Estimates for ideal, clean interfaces

tetragonal Pt2Si(112)/tetragonal Pb2ZrTiO6(100) [perovskite (110)] stack by ML-estimated r2SCAN+rVV10 (remark: this method failed a lab check: work of separation) -> work of separation per unit area 1.5 J/m²